All results below come from a machine-learned surrogate that estimates what the named method would give; none is a calculation or measurement. Some random noise has been added.

Estimated r2SCAN puts the segregation energy (minimum dopant energy over interface sites minus its energy within the semiconductor) for the Li interstitial at the junction of Sc and Si(001) (remark: an idealized interface) at about -1.0 eV.
Checked the estimated r2SCAN dopant segregation energy (best interface site relative to the semiconductor interior, negative if the interface is preferred) for Zn on a host lattice site at the Au5Sn/SiGe(110) interface (remark: an idealized interface) and got about -0.73 eV.
The estimated r2SCAN value of the segregation energy (dopant energy at the best interface site minus that inside the semiconductor) for an interstitial Ag atom at the junction of YPt2 and Si(110) (remark: an idealized interface) is -1.4 eV.
Estimated solute segregation energy (energy with the dopant at its preferred interface site less that with it in the semiconductor) for the YRh5/Ge(111) heterointerface hosting a substitutional Mg atom (remark: an idealized interface) (estimated r2SCAN): -2.1 eV.
Checked the estimated r2SCAN interfacial segregation energy for the ZrSi2/Ge(110) interface with a substitutional Mg atom (remark: an idealized interface) and got -1.5 eV.
We consider the P_Si substitutional defect in the interfacial region of Fe3Si/Si(111) (remark: an idealized interface), for which the estimated r2SCAN dopant segregation energy is about -0.7 eV.
Estimated r2SCAN segregation energy per atom (most stable interface position minus a position inside the semiconductor) for substitutional Sb on the Si site at the Si(001) face beneath a layer of Zn (hcp) (remark: an idealized interface): -0.9 eV.
We report the estimated r2SCAN segregation energy per atom (most stable interface position minus a position inside the semiconductor) for Te on the Si sublattice at the junction of TiSe (relaxed from COD 1538229) and Si(001) (remark: an idealized interface) as about -2.9 eV.
Modelling a single vanadium interstitial at the boundary between Si(111) and a film of LaCu2 (remark: an idealized interface) with estimated r2SCAN, one finds that the segregation energy (dopant energy at the best interface site minus that inside the semiconductor) is -1.22 eV.
Note that the estimated r2SCAN segregation energy (dopant energy at the best interface site minus that inside the semiconductor) for N occupying one Si site at the interface of Cu3Se2 (relaxed from COD 9009856) on Si(110) (remark: an idealized interface) is -2.7 eV.
The estimated r2SCAN prediction for the bulk-to-interface segregation energy of a single Cr interstitial at the junction of Ni2In3 (relaxed from COD 1538148) and Si(001) (remark: an idealized interface) is -1.5 eV.
